Estimated by a model fitted to DFT

diamond cubic silicon [Fd-3m], complex of the Si self-interstitial and the Si self-interstitial (Si_i–Si_i) by ML-estimated HSE06 -> Eb (positive means attraction) for Fermi energy at mid-gap 3.29 eV
4H-silicon carbide, complex of an interstitial H atom and S incorporated on the Si sublattice (H_i–S_Si) by surrogate HSE06 -> Eb (positive means attraction) for neutral defects 2.28 eV